Machine-learning estimates, not calculations

At the estimated r²SCAN+rVV10 level, a film of Zr(0001) on NbB(010) (remark: this method has passed no lab check, and failed one on pairs that react) shows a work of separation of 4.4 J m⁻².